# Surrogate-model predictions (not first-principles results)

When substitutional Y on the Ba site in Ba3(BO3)As (P6_3/mmc, No. 194) is calculated with ML-r²SCAN with HSE06 band edges (remark: further charges may be stable), the transition level ε(1+/0) measured from the VBM is 2.2 eV.